# Surrogate-model predictions for materials that may not exist

Formula, Method, Remark, Result
Zn₀.₄₃₇₅Cd₀.₅₆₂₅Se/Hg₀.₃₇₅Zn₀.₆₂₅S₀.₃₁₂₅Te₀.₆₈₇₅ heterostructure on Zn₀.₃₇₅Cd₀.₆₂₅Se(001), ML-HSE06 with spin–orbit coupling, this method failed a lab check, CBM of Hg₀.₃₇₅Zn₀.₆₂₅S₀.₃₁₂₅Te₀.₆₈₇₅ relative to Zn₀.₄₃₇₅Cd₀.₅₆₂₅Se 0.00 eV
AlAs₀.₇₅Sb₀.₂₅/Al₀.₁₈₇₅Ga₀.₈₁₂₅As₀.₇₅Sb₀.₂₅ heterostructure on GaSb(001), ML-HSE06 with spin–orbit coupling, this method failed a lab check, CBM of Al₀.₁₈₇₅Ga₀.₈₁₂₅As₀.₇₅Sb₀.₂₅ relative to AlAs₀.₇₅Sb₀.₂₅ -0.38 eV
Ge₀.₉₆₈₇₅Sn₀.₀₃₁₂₅/Ge heterostructure on GaAs(110), ML-HSE06 with spin–orbit coupling, this method failed a lab check, CBM of Ge relative to Ge₀.₉₆₈₇₅Sn₀.₀₃₁₂₅ 0.05 eV
In₀.₆₈₇₅Ga₀.₃₁₂₅As₀.₄₃₇₅P₀.₅₆₂₅/In₀.₃₁₂₅Al₀.₆₈₇₅As₀.₈₁₂₅Sb₀.₁₈₇₅ heterostructure on InP(001), ML-HSE06 with spin–orbit coupling, this method failed a lab check, CBM of In₀.₃₁₂₅Al₀.₆₈₇₅As₀.₈₁₂₅Sb₀.₁₈₇₅ relative to In₀.₆₈₇₅Ga₀.₃₁₂₅As₀.₄₃₇₅P₀.₅₆₂₅ 0.63 eV
In₀.₅₆₂₅Ga₀.₄₃₇₅P/GaAs₀.₈₇₅Sb₀.₁₂₅ heterostructure on Si(001), ML-HSE06 with spin–orbit coupling, this method failed a lab check, CBM of GaAs₀.₈₇₅Sb₀.₁₂₅ relative to In₀.₅₆₂₅Ga₀.₄₃₇₅P -0.01 eV
Al₀.₆₈₇₅Ga₀.₃₁₂₅As₀.₄₃₇₅P₀.₁₈₇₅Sb₀.₃₇₅/GaAs heterostructure on GaAs(001), ML-HSE06 with spin–orbit coupling, this method failed a lab check, CBM of GaAs relative to Al₀.₆₈₇₅Ga₀.₃₁₂₅As₀.₄₃₇₅P₀.₁₈₇₅Sb₀.₃₇₅ -0.16 eV
InAs/In₀.₃₁₂₅Ga₀.₆₈₇₅Sb heterostructure on GaSb(001), ML-HSE06 with spin–orbit coupling, this method failed a lab check, CBM of In₀.₃₁₂₅Ga₀.₆₈₇₅Sb relative to InAs 0.78 eV
In₀.₆₈₇₅Ga₀.₃₁₂₅As₀.₈₁₂₅Sb₀.₁₈₇₅/In₀.₇₅Al₀.₂₅As₀.₅Sb₀.₅ heterostructure on In₀.₇₅Al₀.₂₅As(001), ML-HSE06 with spin–orbit coupling, this method failed a lab check, CBM of In₀.₇₅Al₀.₂₅As₀.₅Sb₀.₅ relative to In₀.₆₈₇₅Ga₀.₃₁₂₅As₀.₈₁₂₅Sb₀.₁₈₇₅ 0.52 eV
In₀.₄₃₇₅Ga₀.₅₆₂₅As/AlAs₀.₁₈₇₅P₀.₈₁₂₅ heterostructure on InP(110), ML-HSE06 with spin–orbit coupling, this method failed a lab check, CBM of AlAs₀.₁₈₇₅P₀.₈₁₂₅ relative to In₀.₄₃₇₅Ga₀.₅₆₂₅As 0.35 eV
In₀.₅Al₀.₅As/ZnSe₀.₈₁₂₅Te₀.₁₈₇₅ heterostructure on Ge(110), ML-HSE06 with spin–orbit coupling, this method failed a lab check, CBM of ZnSe₀.₈₁₂₅Te₀.₁₈₇₅ relative to In₀.₅Al₀.₅As 0.10 eV
GaAs₀.₃₇₅Sb₀.₆₂₅/In₀.₉₃₇₅Al₀.₀₆₂₅As₀.₇₅P₀.₂₅ heterostructure on InP(001), ML-HSE06 with spin–orbit coupling, this method failed a lab check, CBM of In₀.₉₃₇₅Al₀.₀₆₂₅As₀.₇₅P₀.₂₅ relative to GaAs₀.₃₇₅Sb₀.₆₂₅ -0.49 eV
Al₀.₃₁₂₅Ga₀.₆₈₇₅P/In₀.₂₅Ga₀.₇₅As₀.₂₅P₀.₇₅ heterostructure on GaAs(001), ML-HSE06 with spin–orbit coupling, this method failed a lab check, CBM of In₀.₂₅Ga₀.₇₅As₀.₂₅P₀.₇₅ relative to Al₀.₃₁₂₅Ga₀.₆₈₇₅P 0.22 eV